{"formula": "C5 Fe2 Ni1 Pt4", "sg": "C2/m", "xc": "ML-r²SCAN", "ΔEf [eV/atom]": 0.2}
{"formula": "Au10 Pd2 Sr1", "sg": "Fmmm", "xc": "ML-r²SCAN", "bulk modulus B [GPa]": 124}
{"formula": "glassy B2O3/Ta2O5-doped SiO2 (9.6 mol% B2O3 and 3.4 mol% Ta2O5)", "xc": "ML-r2SCAN with HSE06's shift", "remark": "a learned potential made the glass; this method failed a lab check", "estimated Tauc gap energy ET [eV]": 6.3}
{"formula": "In2 Li1 Ni1", "sg": "Fm-3m", "xc": "ML-r2SCAN+rVV10", "plasma frequency [eV]": 6.7}
{"formula": "Rb3NpFeGe2S7", "sg": "P1", "xc": "ML-r2SCAN+rVV10", "ΔEf [eV/atom]": -1.2}
{"formula": "Ca3Al on a-Al2O3, interfacial oxygen 7 nm⁻²", "xc": "ML-r²SCAN", "remark": "a learned potential made the glass", "work of adhesion Wad for rigid separation [J/m^2]": 2.5}
{"formula": "Ge2 Se3 Ta3 Te1", "sg": "C2", "case": "(010) surface plane", "xc": "ML-r²SCAN", "r²SCAN adsorption energy of H [eV]": -0.4}
{"formula": "P4/nmm Ta2Se(001) on P63/mmc Zr2InN(0001)", "xc": "ML-r2SCAN+rVV10", "remark": "this method failed a lab check", "W_sep [J/m^2]": 2.0}
{"formula": "Pb1 Pt2 V1", "sg": "Pmmn", "xc": "ML-r²SCAN", "ΔEf [eV/atom]": -0.4}
{"formula": "Ga3 La2 Rh1", "sg": "Fmmm", "xc": "ML-r²SCAN", "bulk modulus B [GPa]": 75}
{"formula": "BaUTe4", "sg": "C2/m", "case": "(100) surface", "xc": "ML-r2SCAN+rVV10", "work function [eV]": 4.9}
{"formula": "Ir(001)/YF3(111) interface", "xc": "ML-r2SCAN+rVV10 with HSE06 band edges", "Ec − EF at the interface [eV]": 4.8}
{"formula": "PbSnO3/KNb0.5Ta0.5O3 on a (001) SrTiO3 substrate", "xc": "an ML model of a dielectric-dependent hybrid with spin–orbit coupling", "remark": "this method failed a lab check", "electron barrier from PbSnO3 into KTa0.5Nb0.5O3 [eV]": -0.5}
{"formula": "amorphous SiO2/HfO2 gate stack with 3.6×10¹⁴ cations/cm² in its GdO_x dipole layer", "xc": "ML-r²SCAN", "remark": "a learned potential made the glass; this method failed a lab check; the HfO2 is largely crystalline", "change in threshold voltage [V]": -0.45}
{"formula": "Ba3 O6 Ru1", "sg": "P-1", "xc": "ML-HSE06", "ion-clamped dielectric constant": 5.0}
{"formula": "Fm-3m Cu(110) on Fd-3m MgSc2S4(110)", "xc": "ML-r2SCAN+rVV10 with HSE06 band edges", "remark": "this method failed a lab check", "Ec − EF at the interface [eV]": 0.3}